Estimates for ideal, clean interfaces

We ran ML-predicted r²SCAN+rVV10 on ScAl3 (111) (Pm-3m) deposited on LaP (100) (Fm-3m) (remark: this method failed a lab check: work of separation) and found that its work of separation is 1.28 J/m².

When Ti3O (0001) (P-31c) deposited on K2S (111) (Fm-3m) is calculated with ML-predicted r²SCAN+rVV10 (remark: this method failed a lab check: work of separation), the work of separation is 0.48 J/m².

When Tl (0001) bonded to Hf-terminated SrHfO3 (010) (orthorhombic perovskite structure) is calculated with ML-predicted r²SCAN+rVV10 (remark: this method failed a lab check: a work of adhesion's change between two substrates), the work of separation is 0.63 J/m².

When Fd-3m La2Zr2O7(110) on R-3m RbHoO2(10-14) is calculated with ML-predicted r²SCAN+rVV10, the work of separation is 0.89 J/m².

We ran ML-predicted r²SCAN+rVV10 on R-3m KLaO2(0001) on R-3m CsICl2(11-20) and found that its work of separation is 0.49 J/m².

When HgPo (110) (Fm-3m) deposited on InN (11-20) (P63mc) is calculated with ML-predicted r²SCAN+rVV10 (remark: this method failed a lab check: work of separation), the work of separation is 1.21 J/m².

We ran ML-predicted r²SCAN+rVV10 on TiAl3 (001) (I4/mmm) deposited on Bi2Te2Se (0001) (R-3m) (remark: this method failed a lab check: work of separation) and found that its work of separation is 1.26 J/m².

We ran ML-predicted r²SCAN+rVV10 on CoAl(110) on LiGaO2(100) (β-NaFeO2 structure) (remark: this method failed a lab check: a work of adhesion's change between two substrates) and found that its work of separation is 1.98 J/m².

When BaNb4O6 (001) (P4/mmm) deposited on NdS (100) (Fm-3m) is calculated with ML-predicted r²SCAN+rVV10, the work of separation is 2.14 J/m².

We ran ML-predicted r²SCAN+rVV10 on RbCl (100) (Fm-3m) deposited on P (010) (Cmce) and found that its work of separation is 0.24 J/m².

When ScRh3 (100) (Pm-3m) deposited on TaIr3 (100) (Pm-3m) is calculated with ML-predicted r²SCAN+rVV10, the work of separation is 7.35 J/m².

When V2O5 (001) (P21/m) deposited on MnPS3 (001) (C2/m) is calculated with ML-predicted r²SCAN+rVV10, the work of separation is 0.23 J/m².

When WB (112) (I41/amd) deposited on AuI (001) (P42/ncm) is calculated with ML-predicted r²SCAN+rVV10 (remark: this method failed a lab check: work of separation), the work of separation is 0.72 J/m².

When Pm-3m HfIr3(111) on R-3m Ti5Al2C3(0001) is calculated with ML-predicted r²SCAN+rVV10, the work of separation is 5.63 J/m².

We ran ML-predicted r²SCAN+rVV10 on Im-3m Mo(110) on P-62m Yb3Si5(10-11) and found that its work of separation is 3.43 J/m².

We ran ML-predicted r²SCAN+rVV10 on Hf3AlN (001) (Cmcm) deposited on CoGa3 (100) (P42/mnm) and found that its work of separation is 2.93 J/m².

We ran ML-predicted r²SCAN+rVV10 on Os(0001) on MoB(110) (α-MoB structure) (remark: this method has passed no lab check, and failed one on pairs that react) and found that its work of separation is 4.72 J/m².

When Pd3S (110) (Cmcm) deposited on CdTe (110) (F-43m) is calculated with ML-predicted r²SCAN+rVV10 (remark: this method failed a lab check: work of separation), the work of separation is 1.66 J/m².

When NbIr3 (110) (Pm-3m) deposited on TbMg (100) (Pm-3m) is calculated with ML-predicted r²SCAN+rVV10, the work of separation is 4.59 J/m².

We ran ML-predicted r²SCAN+rVV10 on CaPtO3 (110) (Cmcm) deposited on GeTe (11-20) (R3m) and found that its work of separation is 1.72 J/m².

We ran ML-predicted r²SCAN+rVV10 on Pt (111) bonded to MoB (112) (α-MoB structure) (remark: this method has passed no lab check, and failed one on pairs that react) and found that its work of separation is 4.34 J/m².

When Zr5Al3C (10-11) (P63/mcm) deposited on Pt (100) (Fm-3m) is calculated with ML-predicted r²SCAN+rVV10, the work of separation is 5.41 J/m².

We ran ML-predicted r²SCAN+rVV10 on Ru (10-11) (P63/mmc) deposited on LiPb (01-12) (R-3m) and found that its work of separation is 2.77 J/m².

We ran ML-predicted r²SCAN+rVV10 on Mo2N (001) (I41/amd) deposited on Ca (110) (Fm-3m) and found that its work of separation is 1.81 J/m².